Estimates, from a fitted model

# ML-estimated band gap [electron volts]; ML-estimated shear modulus [GPa]; ML-estimated high-frequency dielectric constant; ML-estimated indentation hardness [GPa]
CuIn2PSe2 is 1.02 25.6 8 3.0
Tl2Cu2SnTe4 is 0.52 13.6 13 1.3
Ba4Te7 is 1.33 15.4 7.4 1.5
Sc2PO5 is 5.58 65 3.5 9
In0.1Ga0.9Sb is 0.63 31.3 15 4.0
RhAsO4 is 1.91 65 5.7 11
Cs3PW2.9Mo0.1O13 is 3.22 27.0 3.6 4.0
CsCd2B0.9Bi0.1Cl2O3 is 4.55 10.4 2.6 2.1
La2MnCuO6 is 0.99 60 6.7 8
CsMg0.3W1.7O6 is 3.52 37.0 3.9 5.0
NaH0.05Br0.95 is 6.75 11.5 2.6 0.16
Rb1.94Co0.06Zn5As4 is 0.91 23.6 10 2.8
FeAsO0.8S3.2 is 1.64 16.4 6.4 2.4
Pr4Fe(InS5)2 is 1.28 27.3 6.6 3.2
PrBiSe3 is 0.48 24.8 15 1.5
Ba4Cd2S4I5 is 3.07 13.8 4.6 1.1